Estimates for ideal, clean interfaces

cubic ZrO<sub>2</sub>(111)/BaHCl(001) by estimated r²SCAN+rVV10 -> separation work 0.52 J m⁻²
cubic CdSe(110)/TiNiSn(110) by estimated r²SCAN+rVV10 -> separation work 1.97 J m⁻²
Al(001) deposited on YTaO<sub>4</sub>(−111) by estimated r²SCAN+rVV10 (remark: this method failed a lab check: a work of adhesion's change between two substrates) -> ideal work of separation (W<sub>sep</sub>) 0.82 J m⁻²
NbAs<sub>2</sub>(20-1)/PdTe<sub>2</sub>(0001) by estimated r²SCAN+rVV10 -> separation work 0.96 J m⁻²
cubic CdS(110)/AlInAs<sub>2</sub>(100) [zincblende (110)] by estimated r²SCAN+rVV10 -> separation work 1.58 J m⁻²
Au<sub>2</sub>O<sub>3</sub>(110)/LiBr(110) by estimated r²SCAN+rVV10 -> separation work 1.29 J m⁻²
MgB<sub>2</sub>(10-10)/NiSi(001) by estimated r²SCAN+rVV10 -> separation work 3.15 J m⁻²
TiSi<sub>2</sub>(001) [Cmcm]/Ag(100) by estimated r²SCAN+rVV10 -> separation work 2.14 J m⁻²
CuInO<sub>2</sub>(01-12)/NaYS<sub>2</sub>(0001) by estimated r²SCAN+rVV10 -> separation work 0.5 J m⁻²
Hf(10-11)/Tm<sub>2</sub>O<sub>2</sub>S(01-11) by estimated r²SCAN+rVV10 (remark: this method failed a lab check: work of separation) -> separation work 2.6 J m⁻²
Mo<sub>2</sub>GaC(0001)/CoGa<sub>3</sub>(111) by estimated r²SCAN+rVV10 -> separation work 4.07 J m⁻²
Li(110) deposited on Re-terminated ReB<sub>2</sub>(0001) by estimated r²SCAN+rVV10 (remark: this method has passed no lab check, and failed one on pairs that react) -> ideal work of separation (W<sub>sep</sub>) 2.29 J m⁻²
ZnAl<sub>2</sub>S<sub>4</sub>(111)/RbHoSe<sub>2</sub>(0001) by estimated r²SCAN+rVV10 -> separation work 0.82 J m⁻²
P-3m1 HfS2(0001) on Pnma Sr2Si(010) by estimated r²SCAN+rVV10 -> separation work 1.05 J m⁻²
CoPt(001)/ZrSi(111) by estimated r²SCAN+rVV10 -> separation work 4.41 J m⁻²
Ru(0001) deposited on TiAl-terminated Ti<sub>3</sub>AlN(001) by estimated r²SCAN+rVV10 (remark: this method has passed no lab check, and failed one on pairs that react) -> ideal work of separation (W<sub>sep</sub>) 4.7 J m⁻²
Y(0001) deposited on TaN-terminated tungsten carbide-structured TaN(10−11) by estimated r²SCAN+rVV10 (remark: this method has passed no lab check, and failed one on pairs that react) -> ideal work of separation (W<sub>sep</sub>) 3.62 J m⁻²
rhombohedral CuAlO<sub>2</sub>(01-12)/SrHCl(001) by estimated r²SCAN+rVV10 -> separation work 0.38 J m⁻²
film of cubic AgSbF6 (100) on cubic Tl2PtCl6 (100) by estimated r²SCAN+rVV10 -> separation work 0.34 J m⁻²
Cd(0001) deposited on MoB(110) by estimated r²SCAN+rVV10 (remark: this method has passed no lab check, and failed one on pairs that react) -> ideal work of separation (W<sub>sep</sub>) 1.89 J m⁻²
CsBr(100)/LiBr(100) by estimated r²SCAN+rVV10 -> separation work 0.16 J m⁻²
ZrC(100)/NiGe(001) by estimated r²SCAN+rVV10 -> separation work 2.14 J m⁻²
P42/mnm ZnF2(100) on Cmce KO(111) by estimated r²SCAN+rVV10 -> separation work 0.51 J m⁻²
Cu(100)/Ag<sub>2</sub>ZnSiO<sub>4</sub>(010) by estimated r²SCAN+rVV10 (remark: this method failed a lab check: work of separation) -> separation work 1.74 J m⁻²
Zn(0001) deposited on TiAl-terminated Ti<sub>3</sub>AlN(111) by estimated r²SCAN+rVV10 (remark: this method has passed no lab check, and failed one on pairs that react) -> ideal work of separation (W<sub>sep</sub>) 2.78 J m⁻²
Fm-3m TbAs(100) on Cmce BaB2Se6(001) by estimated r²SCAN+rVV10 (remark: this method failed a lab check: work of separation) -> separation work 0.42 J m⁻²
Fm-3m Al(110) on P4/nmm TmOI(001) by estimated r²SCAN+rVV10 (remark: this method failed a lab check: work of separation) -> separation work 0.37 J m⁻²
Ti<sub>2</sub>AlN(0001)/Ti<sub>6</sub>O(0001) by estimated r²SCAN+rVV10 -> separation work 4.88 J m⁻²
Pm-3n Nb3Au(100) on Pm-3m LuMg(100) by estimated r²SCAN+rVV10 -> separation work 3.45 J m⁻²
P63/mmc ScTe(10-10) on P6/mmm NbAu2(11-20) by estimated r²SCAN+rVV10 -> separation work 1.35 J m⁻²
PrB<sub>6</sub>(111)/Pd<sub>4</sub>Se(100) by estimated r²SCAN+rVV10 -> separation work 3.08 J m⁻²
HgPo(100)/Bi<sub>2</sub>OS<sub>2</sub>(001) by estimated r²SCAN+rVV10 (remark: this method failed a lab check: work of separation) -> separation work 0.41 J m⁻²